Compound, Symmetry, Functional, Interband ε2 (1.5 eV)
Ca2YTa2GeN3, P2, ML-DFT-r2SCAN, 12.5
Sr5Pd6Al, Immm, ML-DFT-r2SCAN, 15.3
LaZrAuAl, F-43m, ML-DFT-r2SCAN, 23.0
Mg3Nb4AlIn3Au, P4/mmm, ML-DFT-r2SCAN, 27.2
Ca2Y3Ge6Pd6Au14, C2/m, ML-DFT-r2SCAN, 23.0
CdIn35Bi35O, Pm, ML-r²SCAN+rVV10, 34.4
Nb4IrC2Bi, P-6m2, ML-DFT-r2SCAN, 33.3
YNiGa, P-62m, ML-DFT-r2SCAN, 18.2
V6RuAu, Pm-3, ML-DFT-r2SCAN, 52.8
AgAu3ZnGa, P21/m, ML-DFT-r2SCAN, 27.2
ScIrB, P6222, ML-DFT-r2SCAN, 19.8
YSc2MgRh4, R-3m, ML-DFT-r2SCAN, 20.0